Machine-learning estimates for materials that may not exist (not calculations):

We ran ML-DFT-r2SCAN on Sr2CuO2(CO3) (space group I-42m) and found that its logarithmic volume derivative of the magnetic moment is 0.16.
We ran ML-DFT-r2SCAN on Eu3Cu2Ge2P4 (space group I-4) and found that its logarithmic volume derivative of the magnetic moment is 0.03.
We ran ML-DFT-r2SCAN on SrRuF6 (space group R-3m) and found that its logarithmic volume derivative of the magnetic moment is 0.05.
We ran ML-DFT-r2SCAN on Ta2Co9CuMo3Pt3 (space group Im-3m) and found that its logarithmic volume derivative of the magnetic moment is 1.61.
When GdAuSi (space group Pnma) is calculated with ML-DFT-r2SCAN, the logarithmic volume derivative of the magnetic moment is 0.00.
We ran ML-DFT-r2SCAN on MgFeAgP (space group P4/nmm) and found that its logarithmic volume derivative of the magnetic moment is 1.59.
We ran ML-r2SCAN+U on ZrV4AsO14 (space group C2) and found that its logarithmic volume derivative of the magnetic moment is 0.01.
When Nb2Ir6F (space group Fm-3m) is calculated with ML-DFT-r2SCAN, the logarithmic volume derivative of the magnetic moment is 4.13.
When CsMn3TlS4 (space group P2/c) is calculated with ML-DFT-r2SCAN, the logarithmic volume derivative of the magnetic moment is 0.18.
We ran ML-DFT-r2SCAN on Ni2Al (space group Cmcm) and found that its logarithmic volume derivative of the magnetic moment is 4.01.
When MgMnIr6 (space group P4/mmm) is calculated with ML-DFT-r2SCAN, the logarithmic volume derivative of the magnetic moment is 1.30.
We ran ML-DFT-r2SCAN on Y2Os3Pt (space group R-3m) and found that its logarithmic volume derivative of the magnetic moment is 5.79.
We ran ML-r2SCAN+U on MgCoGaO4 (space group Imma) and found that its logarithmic volume derivative of the magnetic moment is 0.43.
When Cs3Mn3Ga2Sn2F19 (space group Cc) is calculated with ML-r2SCAN+U, the logarithmic volume derivative of the magnetic moment is -0.02.
We ran ML-DFT-r2SCAN on Mn3In2 (space group Pnma) and found that its logarithmic volume derivative of the magnetic moment is 0.63.
We ran ML-DFT-r2SCAN on TiCoCuSn (space group F-43m) and found that its logarithmic volume derivative of the magnetic moment is 2.59.
When Co3Ni (space group Pm-3m) is calculated with ML-DFT-r2SCAN, the logarithmic volume derivative of the magnetic moment is 0.44.
When Hf2CuRhRe2Al2 (space group P-4m2) is calculated with ML-DFT-r2SCAN, the logarithmic volume derivative of the magnetic moment is 5.20.
When HoMnCoBPt (space group I4/mmm) is calculated with ML-DFT-r2SCAN (remark: 4f moments left out), the logarithmic volume derivative of the magnetic moment is 0.99.
When CoPd3 (space group Pmmm) is calculated with ML-DFT-r2SCAN, the logarithmic volume derivative of the magnetic moment is 0.17.
When Ru2YIn (space group Fm-3m) is calculated with ML-DFT-r2SCAN, the logarithmic volume derivative of the magnetic moment is 5.59.
When LiSr7Cu16O24 (space group Pmm2) is calculated with ML-r2SCAN+U, the logarithmic volume derivative of the magnetic moment is 0.16.
When Fe4GaIn3 (space group Pmmm) is calculated with ML-DFT-r2SCAN, the logarithmic volume derivative of the magnetic moment is 0.64.
We ran ML-DFT-r2SCAN on La5MgIr3O16 (space group P-1) and found that its logarithmic volume derivative of the magnetic moment is 0.23.